ML estimates (not first-principles results):

[ML-r²SCAN+rVV10] NbC(100) contact to 1L-ZrS2: rigid work of separation = 1.06 J/m^2
[ML-r²SCAN+rVV10] Au(110) contact to 1L-BiOCl: rigid work of separation = 0.44 J/m^2